# Output of a DFT surrogate for possibly hypothetical materials

Calculations on a neutral O vacancy in BaTiO3 (C2/c) (O-rich) with ML-r2SCAN meta-GGA yield an energy of formation of 5.97 eV.